Estimated by a model fitted to DFT

Si substituting for Hf paired with an extra, interstitial Cr atom in m-HfO2 was studied in ML-HSE06, where its binding energy (positive if they attract) (Si_Hf(0) + Cr_i(+2) → Si_Hf–Cr_i(+2)) equals 1.51 eV. The Te_O substitutional defect in the first coordination shell of N occupying one O site in Cu2O (space group Pn-3m) was studied in ML-HSE06, where its binding energy evaluated at mid-gap equals 0.1 eV. Within estimated HSE06, a nearest-neighbor pair of Zr at a Sn site and Zn in place of one Sn atom in rutile SnO2 (space group P42/mnm) is found to have an energy released by the reaction Zn_Sn(-2) + Zr_Sn(0) → Zn_Sn–Zr_Sn(-2) of 0.33 eV. C-site Li with an adjacent C vacancy with charge +1 in 4H-SiC was studied in surrogate HSE06, where its migration barrier equals 4.46 eV. Within ML-estimated r2SCAN, the +2 state of diffusing Hf interstitials in wurtzite AlN is found to have an activation energy for migration of 1.92 eV. Within ML-HSE06, Al substituting for Si paired with an O_i interstitial in α-quartz SiO2 is found to have a binding energy for all-neutral constituents of 1.67 eV. Within surrogate HSE06, a single Co interstitial directly beside the W-on-Hf substitution in Hf0.5Zr0.5O2 in hafnia's polar orthorhombic form, with Hf and Zr in alternate (001) planes is found to have a binding energy (positive if they attract) (W_Hf(0) + Co_i(0) → W_Hf–Co_i(0)) of 0.51 eV. A Mg_B substitution beside Cu replacing a B atom in h-BN (space group P63/mmc) was studied in estimated HSE06, where its binding energy with pair and constituents neutral equals 1.71 eV. Within surrogate HSE06, a complex of interstitial N and the F interstitial at nearest-neighbour separation in alpha-GaN (remark: shallow levels aren't counted) is found to have a transition level below conduction band (+2/+1) of 2.26 eV. Within estimated HSE06, N at an interstitial site in the first coordination shell of a single Ga atom replacing Al in α-Al2O3 (remark: shallow levels aren't counted) is found to have a transition level above valence band (-1/-3) of 7.72 eV. Within ML-r2SCAN, substitutional Cl on the O sublattice diffusing with a O vacancy [+3] in Y2O3 (space group Ia-3) (bixbyite) is found to have a migration barrier of 1.8 eV. Pd_Ta with a neighbouring V_Ta in rock-salt TaC was studied in estimated r2SCAN, where its migration barrier equals 4.02 eV. Within surrogate r2SCAN, Mn_int in charge state +3 in GeO2 (space group P42/mnm) (rutile) is found to have a migration energy of 0.85 eV. A complex of antimony replacing a silicon atom and a F_i interstitial in SiGe, ordered as zinc blende (the real alloy is random) was studied in ML-estimated HSE06 (remark: shallow levels aren't counted), where its E(+2/0) − E_VBM equals 0.01 eV. Sc at a site normally held by W as a nearest neighbour of the W vacancy in 2H-WS2 was studied in ML-predicted HSE06 (remark: shallow levels aren't counted), where its transition level below conduction band (-2/-3) equals 0.44 eV. Within estimated HSE06, interstitial Cl immediately neighbouring N substituting for O in hafnon, HfSiO4 (remark: shallow levels aren't counted) is found to have a (-1/-2) level measured from the valence band maximum of 4.6 eV. Ta migration by the interstitial mechanism in ZrO2 (space group P42/nmc) (tetragonal, charge +5) was studied in surrogate HSE06, where its migration barrier equals 2.43 eV. Ni in place of one Ga atom next to a N_i interstitial in beta-Ga2O3 (space group C2/m) was studied in ML-HSE06, where its binding energy with the Fermi level at the host's own trapped hole's level equals -0.24 eV. Within ML-predicted HSE06, tellurium on the silicon site paired with an extra, interstitial iron atom in Si-I is found to have a charge-neutral pair binding energy of 0.43 eV. Within ML-HSE06, the first-neighbour pair formed by the Mg-on-Si substitution and Be substituting for Si in β-Si3N4 (space group P63/m) (remark: shallow levels aren't counted) is found to have a CBM-referenced depth of ε(-1/-2) of 4.43 eV. Within ML-estimated r2SCAN, interstitially diffusing Si in the +2 charge state in wurtzite ZnO is found to have a diffusion barrier of 1.03 eV. The 1NN complex of Ti on the Mo sublattice with In substituting for Mo in bulk 2H-MoS2 was studied in ML-predicted HSE06, where its fixed-charge binding energy for In_Mo(-2) + Ti_Mo(-1) → In_Mo–Ti_Mo(-3) equals -0.6 eV. Within ML-estimated HSE06, a nearest-neighbor pair of Ta on the In site and Ta at an In site in CuAu-I ordered InGaAs2 (an ordered alloy) is found to have a Fermi-level-dependent binding energy at the conduction band's bottom of 0.27 eV. Within ML-predicted HSE06, the V_C-Cr_i pair in diamond (C) (remark: shallow levels aren't counted) is found to have a transition level above valence band (0/-1) of 3.36 eV.